1. Al0.5Ga0.5Sb/In0.625Al0.375Sb on Hg0.4375Mg0.5625Se(110): ML-HSE06 + spin-orbit coupling (remark: this method failed a lab check) CBM of In0.625Al0.375Sb relative to Al0.5Ga0.5Sb -0.2 eV
2. In0.125Al0.875N/In0.1875Al0.8125N on GaN(10−10): ML-HSE06 + spin-orbit coupling (remark: this method failed a lab check) CBM of In0.1875Al0.8125N relative to In0.125Al0.875N -0.3 eV
3. InGaP (In content 50%)/Al0.1875Ga0.8125As0.125P0.875 heterostructure, strained to AlP (110): ML-HSE06 + spin-orbit coupling (remark: this method failed a lab check) CBM of Al0.1875Ga0.8125As0.125P0.875 relative to In0.5Ga0.5P 0.2 eV
4. In0.5Ga0.5As0.9375Sb0.0625/InAlP (In content 56.25%) heterostructure, strained to GaSb (110): ML-HSE06 + spin-orbit coupling (remark: this method failed a lab check) CBM of In0.5625Al0.4375P relative to In0.5Ga0.5As0.9375Sb0.0625 0.7 eV
5. AlGaP (Al content 87.5%)/Hg0.1875Zn0.375Cd0.125Mg0.3125S heterostructure, strained to AlAs0.625P0.375 (110): ML-HSE06 + spin-orbit coupling (remark: this method failed a lab check) CBM of Hg0.1875Zn0.375Cd0.125Mg0.3125S relative to Al0.875Ga0.125P -0.3 eV
6. HgZnS (Hg content 50%)/Al0.25Ga0.75As0.875P0.125 heterostructure, strained to GaAs (001): ML-HSE06 + spin-orbit coupling (remark: this method failed a lab check) CBM of Al0.25Ga0.75As0.875P0.125 relative to Hg0.5Zn0.5S 1.0 eV
7. CdTe/Cd0.6875Mg0.3125Se0.1875Te0.8125 on CdTe(001): ML-HSE06 + spin-orbit coupling (remark: this method failed a lab check) CBM of Cd0.6875Mg0.3125Se0.1875Te0.8125 relative to CdTe 0.1 eV
8. In0.1875Al0.125Ga0.6875As0.875P0.125/Hg0.3125Mg0.6875S0.625Te0.375 heterostructure, strained to ZnTe (001): ML-HSE06 + spin-orbit coupling (remark: this method failed a lab check) CBM of Hg0.3125Mg0.6875S0.625Te0.375 relative to In0.1875Al0.125Ga0.6875As0.875P0.125 0.3 eV
9. Al0.125Ga0.875As0.5625Sb0.4375/Zn0.4375Cd0.1875Mg0.375S heterostructure, strained to CdS (001): ML-HSE06 + spin-orbit coupling (remark: this method failed a lab check) CBM of Zn0.4375Cd0.1875Mg0.375S relative to Al0.125Ga0.875As0.5625Sb0.4375 0.1 eV
10. AlAs0.25Sb0.75/In0.0625Ga0.9375Sb on InAs(001): ML-HSE06 + spin-orbit coupling (remark: this method failed a lab check) CBM of In0.0625Ga0.9375Sb relative to AlAs0.25Sb0.75 -0.3 eV
11. Ge/In0.8125Al0.0625Ga0.125P heterostructure, strained to Si (001): ML-HSE06 + spin-orbit coupling (remark: this method failed a lab check) CBM of In0.8125Al0.0625Ga0.125P relative to Ge -0.1 eV
12. Ge/SiGe (Ge content 71.875%) heterostructure, strained to Si0.5Ge0.5 (001): ML-HSE06 + spin-orbit coupling (remark: this method failed a lab check) CBM of Si0.28125Ge0.71875 relative to Ge -0.1 eV
13. ZnCdSe (Zn content 43.75%)/AlAs heterostructure, strained to Al0.125Ga0.875As (001): ML-HSE06 + spin-orbit coupling (remark: this method failed a lab check) CBM of AlAs relative to Zn0.4375Cd0.5625Se 0.7 eV
14. GaPSb (Sb content 25%)/In0.25Al0.75As0.125P0.875 heterostructure, strained to Sn (001): ML-HSE06 + spin-orbit coupling (remark: this method failed a lab check) CBM of In0.25Al0.75As0.125P0.875 relative to GaP0.75Sb0.25 0.0 eV
15. InGaAs (In content 50%)/ZnSeTe (Te content 25%) heterostructure, strained to InP (001): ML-HSE06 + spin-orbit coupling (remark: this method failed a lab check) CBM of ZnSe0.75Te0.25 relative to In0.5Ga0.5As 0.7 eV
16. Al0.75Ga0.25As0.1875P0.8125/ZnMgSe (Zn content 62.5%) heterostructure, strained to InP (001): ML-HSE06 + spin-orbit coupling (remark: this method failed a lab check) CBM of Zn0.625Mg0.375Se relative to Al0.75Ga0.25As0.1875P0.8125 0.2 eV
17. Zn0.8125Cd0.1875S0.875Te0.125/Al0.375Ga0.625P0.6875Sb0.3125 heterostructure, strained to InP (001): ML-HSE06 + spin-orbit coupling (remark: this method failed a lab check) CBM of Al0.375Ga0.625P0.6875Sb0.3125 relative to Zn0.8125Cd0.1875S0.875Te0.125 0.2 eV
18. Hg0.375Cd0.625Se0.75Te0.25/Hg0.5625Cd0.4375Se on CdTe(110): ML-HSE06 + spin-orbit coupling (remark: this method failed a lab check) CBM of Hg0.5625Cd0.4375Se relative to Hg0.375Cd0.625Se0.75Te0.25 -0.3 eV
19. In0.75Al0.25As/Ge on Ge(110): ML-HSE06 + spin-orbit coupling (remark: this method failed a lab check) CBM of Ge relative to In0.75Al0.25As 0.2 eV
20. In0.4375Ga0.5625As0.4375Sb0.5625/GaAsSb (Sb content 87.5%) heterostructure, strained to InP (110): ML-HSE06 + spin-orbit coupling (remark: this method failed a lab check) CBM of GaAs0.125Sb0.875 relative to In0.4375Ga0.5625As0.4375Sb0.5625 0.3 eV
21. AlGaSb (Al content 31.25%)/GaSb heterostructure, strained to Zn0.375Mg0.625Se (001): ML-HSE06 + spin-orbit coupling (remark: this method failed a lab check) CBM of GaSb relative to Al0.3125Ga0.6875Sb 0.0 eV
22. In0.25Al0.4375Ga0.3125Sb/In0.125Al0.625Ga0.25As0.3125Sb0.6875 heterostructure, strained to InP (001): ML-HSE06 + spin-orbit coupling (remark: this method failed a lab check) CBM of In0.125Al0.625Ga0.25As0.3125Sb0.6875 relative to In0.25Al0.4375Ga0.3125Sb 0.1 eV
23. AlAs0.125P0.75Sb0.125/SiGe (Ge content 90.625%) heterostructure, strained to ZnS0.4Te0.6 (110): ML-HSE06 + spin-orbit coupling (remark: this method failed a lab check) CBM of Si0.09375Ge0.90625 relative to AlAs0.125P0.75Sb0.125 -0.1 eV
24. In0.3125Ga0.6875As0.25Sb0.75/In0.1875Al0.8125Sb on InAs(001): ML-HSE06 + spin-orbit coupling (remark: this method failed a lab check) CBM of In0.1875Al0.8125Sb relative to In0.3125Ga0.6875As0.25Sb0.75 0.7 eV